Rough figures, taken from calculations and perturbed at random.

With the approximate r2SCAN meta-GGA functional, the solute-vacancy binding energy (positive = attractive) for Mo-vacancy-assisted migration of Mo-site Ta in Mo (Im$\bar{3}$m, bcc) works out to about 0.0 eV.
This section concerns a Σ11(113) CSL boundary in Cu missing the atom with the most free volume and with S in place of the atom with the least (base cell ×2), whose segregation energy per point defect in approximate r2SCAN meta-GGA is about -0.37 eV.
Entry for a Mg–Ge defect pair (Mg$_{\mathrm{Al}}$–Ge$_{\mathrm{Al}}$) in corundum (Al$_{2}$O$_{3}$): approximate HSE06 hybrid DFT (-2/0) defect level above the top of the valence band = 6.04 eV.
[approximate dielectric-dependent hybrid + SOC] The valence band offset (β-Al$_{1.25}$In$_{0.25}$Ga$_{0.5}$O$_{3}$ relative to β-Al$_{1.5}$In$_{0.5}$O$_{3}$) for β-Al1.25In0.25Ga0.5O3/β-Al1.5In0.5O3 on β-Al1.5In0.5O3(−201) (remark: this method failed a lab check: barrier for holes) is -0.12 eV.
Estimated segregation energy with respect to a bulk site for As_Ge on the film side of the a-Ti$_{0.62}$(Si,Ge)0.38/Si$_{0.5}$Ge$_{0.5}$ interface (site 7, coordinated by 8 Ti and 1 Si, sample 1) (approximate r2SCAN (VASP, relaxed, k points: 4)): -1.41 eV.
The short answer is that the approximate r2SCAN meta-GGA energy to transfer the dopant from the In$_{0.5}$Al$_{0.5}$As interior to the interface for boron incorporated on aluminum, gallium or indium sites at the interface between In$_{0.5}$Al$_{0.5}$As and the In$_{0.5}$Ga$_{0.5}$As(001) substrate (0.72 x 10^14 cm^-2) is 0.0 eV.
The solute-vacancy binding energy (positive = attractive) obtained with approximate r2SCAN meta-GGA for Nb-vacancy-assisted migration of Nb-site Cu in Nb (Im$\bar{3}$m, bcc) is 0.3 eV.
This section concerns the AlAs$_{0.9375}$Sb$_{0.0625}$/gallium arsenide interface, strained to GaAs (001), whose valence band offset (AlAs$_{0.9375}$Sb$_{0.0625}$ relative to GaAs) in approximate HSE06 + SOC is about -0.30 eV.
Note on a Mg–Al defect pair (Mg$_{\mathrm{Hf}}$–Al$_{\mathrm{Hf}}$) in monoclinic HfO$_{2}$ (remark: the host may rearrange around Al_Hf–Mg_Hf(-1)): metastable (-2/-1) defect level above the top of the valence band with approximate HSE06 hybrid DFT is 2.4 eV.
Within the approximate HSE06 + SOC approximation, the valence band offset (In$_{0.9375}$Ga$_{0.0625}$As relative to AlAs$_{0.625}$Sb$_{0.375}$) for the In$_{0.9375}$Ga$_{0.0625}$As/AlAs$_{0.625}$Sb$_{0.375}$ interface, strained to InP (001) takes the value about 0.1 eV.
Approximate r2SCAN+rVV10 with HSE06 band edges | a film of germanium (110) on iridium trifluoride (10$\bar{1}$4) | conduction band offset (Ge relative to IrF$_{3}$) | about -1.69 eV
Method: approximate r2SCAN meta-GGA; property: partitioning energy (bulk Ge minus bulk Si$_{0.25}$Ge$_{0.75}$); structure: In in place of Ge or Si at the interface of Ge on Si0.25Ge0.75(001) (1.59×10¹⁴ per cm²) (remark: the alloy is an ordered stand-in); value: -0.13 eV.
Applied to S on O's site next to a vacancy of O in monoclinic HfO2 (P21/c) (remark: a level of S_O–v_O may be missing), approximate HSE06 hybrid DFT gives the metastable (+3/+4) defect level above the top of the valence band as 2.3 eV.
